CrLiCs2F6 in Fm-3m, No. 225; ML-r2SCAN meta-GGA; mh* 23.2 m0
chromium tantalate in I41md, No. 109, (110) surface plane, from the bulk band edges; ML-r2SCAN+U; ionization potential (IP) 7.37 eV
TlAu4Sc5 in R-3m, No. 166; ML-r2SCAN meta-GGA; estimated VBM–CBM gap 0.00 eV
C2Cl4 in Pbca, No. 61; ML-r2SCAN+rVV10; average electron effective mass 2.14 m0
CaV2B4Pd8W3 in C2/m, No. 12; ML-r2SCAN meta-GGA; B0 194 GPa
glassy (TiO2)0.742(Ta2O5)0.182(Ga2O3)0.075; ML-r2SCAN with HSE06's shift (remark: a learned potential made the glass; this method failed a lab check); estimated Tauc bandgap Eg 4.19 eV
Be36V3Ta8Al2C30 in P4/mmm, No. 123; ML-DFT (PBEsol); B0 238 GPa
VIr deposited on gallium arsenide (100); ML-r2SCAN with HSE06 band edges (remark: this method failed a lab check); φBn 0.60 eV
monoclinic hafnium oxide (11-1)/cubic scandium nitride (100) interface; ML-r2SCAN+rVV10 with HSE06 band edges; VBM of HfO2 relative to ScN -2.59 eV
Ta2Si3As in P4/nmm, No. 129; ML-r2SCAN meta-GGA; B0 176 GPa
monoclinic tantalum pentoxide (111)/monoclinic scandium niobate (010) stack; ML-r2SCAN+rVV10 (remark: this method failed a lab check); interface separation energy 1.26 J/m^2
iridium oxide deposited on H-terminated diamond (111); ML-r2SCAN meta-GGA; interfacial energy σ 0.31 J/m^2
non-crystalline Ni83Nb13W4; ML-r2SCAN meta-GGA (remark: a learned potential made the glass; the modulus is about 15% above a fully relaxed glass's); E 137 GPa
strontium (001)/lanthanum oxide (0001) stack; ML-r2SCAN+rVV10 with HSE06 band edges; φBn 0.70 eV
Co7AlO12 in P-1; ML-r2SCAN+rVV10, averaged at 300 K; avg. mh* 5.8 m0
YBaLiS3 in Cmcm, No. 63; ML-r2SCAN meta-GGA; average electron effective mass 0.51 m0
glassy (B2O3)0.361(GeO2)0.408(SiO2)0.231; ML-r2SCAN+rVV10 (remark: a learned potential made the glass); E 35.1 GPa
tin dioxide in Fdd2, No. 43, F(O); ML-DD-RSH-CAM (remark: further charges may be stable); transition level ε(+1/0) measured from the VBM 5.11 eV
NbAg3S4 in P-43m, No. 215, W(Nb); ML-r2SCAN+rVV10 with HSE06 band edges (remark: further charges may be stable); transition level ε(+1/0) measured from the VBM 1.27 eV
hexagonal carbon (0001) contact to cubic lithium telluride (110); ML-r2SCAN+rVV10 with HSE06 band edges (remark: this method failed a lab check); φBn 2.16 eV
Fe2Ce2O7 in P63/m, No. 176; ML-r2SCAN meta-GGA; E_f -2.71 eV/atom
zirconium vanadate in Pa-3, No. 205, V–Zr antisite pair, charge: 0; ML-r2SCAN meta-GGA; energy cost of swapping two nearby atoms 2.52 eV
CsCd(NO2)3 in R3; ML-r2SCAN meta-GGA (remark: without LO-TO splitting); ω_max(Γ) 1371 cm-1
amorphous SixHf1−xO2 (x = 0.9) on an AlGaAs2 substrate; ML-r2SCAN with hybrid band edges (remark: a learned potential made the glass; this method failed a lab check); electron tunneling barrier 2.84 eV
LaSiAs2F in Pca21, No. 29; ML-r2SCAN meta-GGA; modulus of rigidity (G) 37.7 GPa
Cd2HgSe3 in Cc, No. 9, Se(Hg); ML-DD-RSH-CAM (remark: further charges may be stable); transition level ε(+1/0) measured from the VBM 0.54 eV
scandium(III) selenide in C2/m, No. 12, Br(Se); ML-HSE06 hybrid DFT (remark: further charges may be stable); transition level ε(+1/0) measured from the VBM 1.38 eV
ZrCo in P212121, No. 19, neutral Vac(Co), Co-rich conditions; ML-r2SCAN meta-GGA; formation enthalpy 1.24 eV
WO5S in Cc, No. 9; ML-r2SCAN meta-GGA (remark: without LO-TO splitting); ω_max(Γ) 1209 cm-1
cubic thorium(IV) phosphide (100)/tetragonal barium titanate (110) stack, lattice match 2; ML-r2SCAN+rVV10 (remark: this method failed a lab check); interface separation energy 1.50 J/m^2
ScPt3 on N-terminated diamond(001); ML-r2SCAN with HSE06 band edges (remark: this method failed a lab check); φBn 3.39 eV
Cd2Cs2S3 in C2/m, No. 12, Cs(i), at the defect's most favorable μ limit; ML-r2SCAN+rVV10 with HSE06 band edges (remark: further charges may be stable); defect formation energy E^f for a mid-gap Fermi level 1.19 eV